Estimates for ideal, clean interfaces

crystal, method, remark, work of separation [J/m²]
P63/mmc Hf(10-11) on I-42m Cu2CdSnS4(001), estimated r2SCAN+rVV10, this method failed a lab check: work of separation, 3.1
β-Mg2Si(110)/cubic Cu3TaS4(110) junction, estimated r2SCAN+rVV10, -, 1
cubic Pd3Sn(110)/orthorhombic NiSi(001) junction, estimated r2SCAN+rVV10, -, 3.6
tetragonal Ni2B(101)/orthorhombic AlInN2(100) [wurtzite (11-20)] junction, estimated r2SCAN+rVV10, this method failed a lab check: work of separation, 2.2
monoclinic MoO2(10-1)/orthorhombic PbO(100) junction, estimated r2SCAN+rVV10, this method failed a lab check: work of separation, 0.5
body-centered tetragonal In(101)/rhombohedral SrCN2(11-20) junction, estimated r2SCAN+rVV10, this method failed a lab check: work of separation, 0.6
tetragonal MnIr(112)/orthorhombic YGe(010) junction, estimated r2SCAN+rVV10, -, 3.4
C2/m Ni3Sn4(20-1) on I4/mmm Ba2ZnN2(101), estimated r2SCAN+rVV10, this method failed a lab check: work of separation, 1.5